Surrogate-model predictions

When R-3m PtTe(0001) on P63mc AlN(0001)B is calculated with ML-estimated r²SCAN+rVV10 (remark: this method failed a lab check: work of separation), the work of separation is 0.8 J/m².
We ran ML-estimated r²SCAN+rVV10 on the Ti(101̄1)/Er(0001) interface and found that its work of separation is 3.08 J/m².